ZrNaCsTe3 [Cmc21, orthorhombic], temperature: 300
functional: ML-r²SCAN+rVV10
direction-averaged phonon thermal conductivity of the isotopically pure crystal at 300 K from the Boltzmann transport equation with r2SCAN: 0.55 W/(m·K)

Sc2Ga4O9 [P-3c1]
functional: ML-r2SCAN
direction-averaged phonon thermal conductivity of the isotopically pure crystal at 300 K from the Boltzmann transport equation with r2SCAN: 7.1 W/(m·K)